Approximate values from a learned model:

With ML-r2SCAN+rVV10, we obtain for Ti₃C₂Cl₂/1L-MoSSe (Se side down) a rigid work of separation of 0.29 J/m^2.

Calculations on a ThGe(100) [Fm-3m]/GdAlO₃(100) [Pnma] stack with ML-r2SCAN+rVV10 with HSE06 band edges (remark: this method failed a lab check; 4f levels left out) yield an electron Schottky barrier of 2.49 eV.

Calculations on Hg₀.₄₃₇₅Zn₀.₁₈₇₅Mg₀.₃₇₅S/AlAs₀.₉₃₇₅P₀.₀₆₂₅, pseudomorphic on Ge(110) with ML-HSE06+SOC (remark: this method failed a lab check) yield an E_c(AlAs₀.₉₃₇₅P₀.₀₆₂₅) - E_c(Hg₀.₄₃₇₅Zn₀.₁₈₇₅Mg₀.₃₇₅S) of 0.85 eV.

Calculations on the (001) surface of Sr21La7GaSi2Sb22 (space group P1) (from the bulk band edges) with ML-r2SCAN+rVV10 yield an IP of 3.45 eV.

Calculations on the a-Ga₀.₇Si₀.₃O₁.₆₅/Si₃Ge interface with ML-r2SCAN with hybrid band edges (remark: a learned potential made the glass; this method failed a lab check) yield a conduction-band offset ΔE_c (barrier for electrons) of 0.40 eV.

With ML-r²SCAN, we obtain for the interface between NiZr and a-SiO₂ (remark: a learned potential made the glass; this method failed a lab check) a WF_eff of 3.67 eV.

Calculations on the monoclinic LiBaPuO₅(001) surface (space group C2/c) (from the bulk band edges) with ML-r2SCAN+U yield an IP of 5.47 eV.

Calculations on the triclinic Hf₇SiO₁₆(001) surface (space group P-1) with ML-r²SCAN yield a specific surface energy of 1.31 J/m^2.

With ML-r2SCAN+rVV10, we obtain for amorphous As68Ti32 oxide (remark: a learned potential made the glass) a mass per unit volume of 3.95 g cm⁻³.

With ML-r2SCAN with HSE06's shift, we obtain for amorphous Ge₁₈As₁₅Si₁₈S₄₉ (remark: a learned potential made the glass; this method failed a lab check) a predicted Tauc bandgap E_g of 1.64 eV.

With ML-r²SCAN, we obtain for the tetragonal EuY₂O₄Br(112) surface (space group P4/mmm) a specific surface energy of 0.87 J/m^2.

Calculations on Cu(111) on top of YF₃(001) with ML-r2SCAN+rVV10 (remark: this method failed a lab check) yield an ideal work of separation of 0.59 J/m^2.

Calculations on AgMg2GaS4 (space group I-42m) with ML-r2SCANh yield a ΔE_f of -1.19 eV/atom.

Calculations on Bi₂O₂Te(103) [I4/mmm]/CdP₂(100) [Pna2₁], fit 2 with ML-r2SCAN+rVV10 with HSE06 band edges yield an E_v(Bi₂O₂Te) - E_v(CdP₂) of 0.27 eV.

Calculations on Pt3Pb on CdS(000-1) with ML-r²SCAN yield an interface energy per unit area of 0.33 J/m^2.

Calculations on Sb(0001) on top of ZnO(10−10) with ML-r2SCAN+rVV10 (remark: this method failed a lab check) yield an ideal work of separation of 0.58 J/m^2.

Calculations on the Li self-interstitial in cubic LiGa₅S₈ (space group F-43m) with ML-HSE (remark: further charges may be stable) yield a (+/0) defect level above the top of the valence band of 1.76 eV.

With ML-r²SCAN, we obtain for a dilute Ba solute in Nb (space group Im-3m) a solution energy referenced to the solute's elemental chemical potential of 4.03 eV.

With ML-r2SCAN+rVV10, we obtain for trigonal Tl₃BiS₆ (space group P-3m1) an electron effective mass of 0.268 m_0.

With ML-r²SCAN, we obtain for the Hf₂Ni/Si(110) metal-semiconductor junction, with segregated Y an interface energy per unit area of -0.41 J/m^2.

With ML-r²SCAN, we obtain for tetragonal Ba₈La₈TaNb₃As₂₀ (space group I4/mmm) a modulus of elasticity in shear of 30.4 GPa.

Calculations on TaN(100)/1L-GaS with ML-r2SCAN+rVV10 with HSE06 band edges (remark: this method failed a lab check) yield an electron Schottky barrier of 0.68 eV.

Calculations on the C₄₉-TiSi₂/AlN(0001) metal-semiconductor junction with ML-r²SCAN yield an interface energy per unit area of 2.02 J/m^2.

Calculations on amorphous Co₇₆Ta₁₉B₅ with ML-r²SCAN (remark: a learned potential made the glass; the modulus is about 15% above a fully relaxed glass's) yield a Young modulus of 169 GPa.

With ML-r2SCAN+rVV10 with HSE06 band edges, we obtain for a TiN(100) [Fm-3m]/GeAsSe(001) [Pnna] stack (remark: this method failed a lab check) an electron Schottky barrier of 0.58 eV.

Calculations on a vacant O site in orthorhombic CuNb₂O₄ (space group Pbcm) with ML-r2SCAN with HSE06 band edges (remark: further charges may be stable) yield a (0/-) defect level above the top of the valence band of 0.77 eV.

With ML-r²SCAN, we obtain for the monoclinic FeV₂S₄(20-1) surface (space group C2/m) an IP of 5.19 eV.

With ML-r2SCAN+rVV10 with HSE06 band edges, we obtain for NiAl(110)/1L-ZrSe₃ (remark: this method failed a lab check) an electron Schottky barrier of 0.23 eV.

Calculations on hexagonal Mo₂ZnN (space group P6₃/mmc) with ML-r²SCAN (remark: without LO-TO splitting) yield a highest phonon wavenumber at q = 0 (without LO–TO splitting) of 604 1/cm.

With ML-r²SCAN, we obtain for amorphous Mn₆₄B₃₆ (remark: a learned potential made the glass) a mass per unit volume of 6.12 g cm⁻³.

Calculations on a dilute S solute in cubic Rh (space group Pm-3n) with ML-r²SCAN yield a solution energy referenced to the solute's elemental chemical potential of 0.89 eV.

With ML-r²SCAN, we obtain for the monoclinic LaZn₅(010) surface (space group Pm) an electron work function of 3.77 eV.